A fitted model's guesses (not first-principles results)

[an ML model of a dielectric-dependent hybrid + spin-orbit coupling] β-Ga2O3/β-Al0.25Ga1.75O3 interface on a (−201) β-AlIn0.25Ga0.75O3 substrate (remark: this method failed a lab check): CBM of the second layer relative to the first layer = 0.2 eV
[an ML model of a dielectric-dependent hybrid + spin-orbit coupling] La0.5Bi0.5Al0.75In0.25O3/LaInO3 on KNbO3(001) (remark: this method failed a lab check): CBM of the second layer relative to the first layer = 0.5 eV
[an ML model of a dielectric-dependent hybrid + spin-orbit coupling] β-In0.5Ga1.5O3/β-Ga2O3 interface on a (010) β-In0.5Ga1.5O3 substrate (remark: this method failed a lab check): CBM of the second layer relative to the first layer = 0.3 eV
[an ML model of a dielectric-dependent hybrid + spin-orbit coupling] Y0.5Bi0.5Al0.75Sc0.25O3/AgTa0.75Sb0.25O3 interface on a (001) SrTiO3 substrate (remark: this method failed a lab check): CBM of the second layer relative to the first layer = -1.1 eV
[an ML model of a dielectric-dependent hybrid + spin-orbit coupling] NaNbO3/PbZr0.25Ge0.75O3 interface on a (001) SrSnO3 substrate (remark: this method failed a lab check): CBM of the second layer relative to the first layer = 0.6 eV
[an ML model of a dielectric-dependent hybrid + spin-orbit coupling] β-Al1.25In0.5Ga0.25O3/β-AlIn0.5Ga0.5O3 interface on a (001) β-Ga2O3 substrate (remark: this method failed a lab check): CBM of the second layer relative to the first layer = -0.3 eV
[an ML model of a dielectric-dependent hybrid + spin-orbit coupling] Ba0.5Sr0.5Zr0.25Sn0.75O3/LaScO3 on AgTaO3(001) (remark: this method failed a lab check): CBM of the second layer relative to the first layer = 1.6 eV
[an ML model of a dielectric-dependent hybrid + spin-orbit coupling] β-In0.5Ga1.5O3/β-Al0.25In0.25Ga1.5O3 interface on a (−201) β-Al1.25In0.25Ga0.5O3 substrate (remark: this method failed a lab check): CBM of the second layer relative to the first layer = 0.3 eV
[an ML model of a dielectric-dependent hybrid + spin-orbit coupling] KTaO3/K0.5Ag0.5Nb0.75Sb0.25O3 interface on a (001) K0.5Ag0.5TaO3 substrate (remark: this method failed a lab check): CBM of the second layer relative to the first layer = -0.5 eV
[an ML model of a dielectric-dependent hybrid + spin-orbit coupling] AgNbO3/Ba0.5Pb0.5TiO3 interface on a (001) LSAT substrate (remark: this method failed a lab check): CBM of the second layer relative to the first layer = 0.5 eV
[an ML model of a dielectric-dependent hybrid + spin-orbit coupling] β-Al1.25In0.25Ga0.5O3/β-Al0.5Ga1.5O3 interface on a (001) β-AlGaO3 substrate (remark: this method failed a lab check): CBM of the second layer relative to the first layer = -0.2 eV
[an ML model of a dielectric-dependent hybrid + spin-orbit coupling] AgNbO3/K0.5Ag0.5Ta0.5Nb0.5O3 on NdGaO3(001) (remark: this method failed a lab check): CBM of the second layer relative to the first layer = 0.3 eV
[an ML model of a dielectric-dependent hybrid + spin-orbit coupling] β-Al2O3/β-Al1.25Ga0.75O3 interface on a (010) β-Al0.5Ga1.5O3 substrate (remark: this method failed a lab check): CBM of the second layer relative to the first layer = -0.7 eV
[an ML model of a dielectric-dependent hybrid + spin-orbit coupling] β-In0.25Ga1.75O3/β-In0.5Ga1.5O3 interface on a (010) β-Ga2O3 substrate (remark: this method failed a lab check): CBM of the second layer relative to the first layer = -0.3 eV
[an ML model of a dielectric-dependent hybrid + spin-orbit coupling] β-Al0.25In0.25Ga1.5O3/β-Al1.25Ga0.75O3 interface on a (010) β-Al0.5In0.25Ga1.25O3 substrate (remark: this method failed a lab check): CBM of the second layer relative to the first layer = 1.3 eV
[an ML model of a dielectric-dependent hybrid + spin-orbit coupling] PbSnO3/La0.5Bi0.5In0.5Y0.5O3 interface on a (001) KTaO3 substrate (remark: this method failed a lab check): CBM of the second layer relative to the first layer = 1.4 eV
[an ML model of a dielectric-dependent hybrid + spin-orbit coupling] LaInO3/Sr0.5Pb0.5SnO3 interface on a (001) KNb0.5Sb0.5O3 substrate (remark: this method failed a lab check): CBM of the second layer relative to the first layer = -1.4 eV
[an ML model of a dielectric-dependent hybrid + spin-orbit coupling] KNb0.5Sb0.5O3/Ba0.5Pb0.5Sn0.25Ti0.75O3 interface on a (001) K0.5Ag0.5NbO3 substrate (remark: this method failed a lab check): CBM of the second layer relative to the first layer = -0.8 eV
[an ML model of a dielectric-dependent hybrid + spin-orbit coupling] β-Ga2O3/β-Al1.25In0.5Ga0.25O3 interface on a (010) β-Al0.5In0.5GaO3 substrate (remark: this method failed a lab check): CBM of the second layer relative to the first layer = 0.5 eV
[an ML model of a dielectric-dependent hybrid + spin-orbit coupling] β-Al1.5In0.5O3/β-Ga2O3 interface on a (010) β-Al1.5In0.25Ga0.25O3 substrate (remark: this method failed a lab check): CBM of the second layer relative to the first layer = -0.8 eV
[an ML model of a dielectric-dependent hybrid + spin-orbit coupling] LaSc0.5Y0.5O3/PbHfO3 interface on a (001) YLuO3 substrate (remark: this method failed a lab check): CBM of the second layer relative to the first layer = -2.6 eV
[an ML model of a dielectric-dependent hybrid + spin-orbit coupling] SrHfO3/KNbO3 interface on a (001) BiSc0.25Lu0.75O3 substrate (remark: this method failed a lab check): CBM of the second layer relative to the first layer = -3.1 eV
[an ML model of a dielectric-dependent hybrid + spin-orbit coupling] AgNbO3/Sr0.5Pb0.5Sn0.75Ge0.25O3 on AgTaO3(001) (remark: this method failed a lab check): CBM of the second layer relative to the first layer = 0.6 eV
[an ML model of a dielectric-dependent hybrid + spin-orbit coupling] KTa0.5Sb0.5O3/Sr0.5Ca0.5Zr0.5Hf0.5O3 on SrSnO3(001) (remark: this method failed a lab check): CBM of the second layer relative to the first layer = 1.5 eV